At the ML-r²SCAN level, GaN(000-1) contacted by Rh2Si shows an interface energy of 1.81 J/m².

At the ML-r²SCAN level, K on CdSe(10-10) shows an interface energy of -2.08 J/m².

According to ML-r²SCAN, InP(110) contacted by RuB2 has an interface energy of 1.34 J/m².

At the ML-r²SCAN level, InAlAs2(001) contacted by ScCu2Ga shows an interface energy of -0.03 J/m².

At the ML-r²SCAN level, YNi on GaAs(001) shows an interface energy of -1.36 J/m².

According to ML-r²SCAN, Si(111) contacted by TiFe2Ga has an interface energy of 0.40 J/m².

According to ML-r²SCAN, AlGaN2(0001) contacted by CoSi has an interface energy of 2.00 J/m².

At the ML-r²SCAN level, ZrB12 on InGaP2(110) shows an interface energy of 1.47 J/m².

At the ML-r²SCAN level, ErGa2 on CdTe(001) shows an interface energy of 0.10 J/m².

At the ML-r²SCAN level, ZnTe(110) contacted by ZrVSi shows an interface energy of 0.57 J/m².

According to ML-r²SCAN, Si(110) contacted by MoP, with Ti segregation has an interface energy of 0.69 J/m².

According to ML-r²SCAN, CdS(0001) contacted by CoSi2 has an interface energy of 1.41 J/m².

According to ML-r²SCAN, CdTe(001) contacted by YS has an interface energy of -0.17 J/m².

At the ML-r²SCAN level, InGaP2(001) contacted by FeCo2Ga shows an interface energy of 1.47 J/m².

According to ML-r²SCAN, BP(001) contacted by Pd2Ga has an interface energy of 1.14 J/m².

According to ML-r²SCAN, Si(100) contacted by LaSe, with Hf segregation has an interface energy of 0.68 J/m².

At the ML-r²SCAN level, ReO3 on GaAs(001) shows an interface energy of -0.64 J/m².

According to ML-r²SCAN, AlGaSb2(001) contacted by ZrNi3 has an interface energy of 0.75 J/m².

At the ML-r²SCAN level, ZrRu on Si(001) shows an interface energy of 0.55 J/m².

At the ML-r²SCAN level, In2AsP(110) contacted by Ga shows an interface energy of 0.48 J/m².

At the ML-r²SCAN level, CdS(10-10) contacted by In shows an interface energy of -0.01 J/m².

According to ML-r²SCAN, AlGaSb2(110) contacted by Pt has an interface energy of -2.38 J/m².

According to ML-r²SCAN, Nb3Ga2 on 3C-SiC(001) has an interface energy of 2.24 J/m².

At the ML-r²SCAN level, Si(111) contacted by Ca2In shows an interface energy of 0.11 J/m².

At the ML-r²SCAN level, InP(100) contacted by AuZn shows an interface energy of 0.59 J/m².

According to ML-r²SCAN, β-Ga2O3(100) contacted by Y2Au has an interface energy of -5.41 J/m².

At the ML-r²SCAN level, AlSb(110) contacted by ScCu shows an interface energy of -0.27 J/m².

At the ML-r²SCAN level, YAg on BeTe(110) shows an interface energy of -1.01 J/m².

According to ML-r²SCAN, GaAs(100) contacted by Eu has an interface energy of -3.15 J/m².

At the ML-r²SCAN level, GaSb(100) contacted by Pd2Si shows an interface energy of 0.64 J/m².

According to ML-r²SCAN, ScIr2 on Si(110), with segregated Zr has an interface energy of -0.78 J/m².

According to ML-r²SCAN, Cd2SeTe(110) contacted by Pd2Ga has an interface energy of 0.84 J/m².